Predictions of a model fitted to DFT for possibly hypothetical materials (not simulated directly)

## NaTaI6 (R-3)
ML-r²SCAN+rVV10 results
ΔHf: -0.72 eV atom⁻¹

## amorphous Ta0.44Si0.41Y0.15O2.145
ML-r²SCAN results
remark: a learned potential made the glass
predicted gap with tail states: 3.92 eV

## Pm-3m Mg3NF3(100) on F-43m DyNiSb(100)
ML-r²SCAN+rVV10 with HSE06 band edges results
remark: 4f levels left out
valence band lineup (film measured from the substrate): -3.33 eV

## ScRu/ZnO(000-1) Schottky junction
ML-r²SCAN with HSE06 band edges results
remark: this method failed a lab check
Schottky barrier Φn: -0.09 eV

## GeSn (Sn content 12.5%)–Si0.6875Ge0.21875Sn0.09375 heterointerface, (001) orientation, at the in-plane lattice constant of Si
ML-HSE06 + spin-orbit coupling results
remark: this method failed a lab check
valence band lineup (first layer measured from the second layer): 0.73 eV

## CsCrTe2(001) surface (P21/c)
ML-r²SCAN+rVV10 results
surface formation energy: 0.29 J m⁻²

## Na2Zr4O9 (C2/m)
ML-r²SCAN results
effective mass (holes): 8.2 m_e

## tetragonal W2B(101)/cubic AlSb(111)B stack, fit 2
ML-r²SCAN+rVV10 with HSE06 band edges results
remark: this method failed a lab check
Schottky barrier Φn: 1.06 eV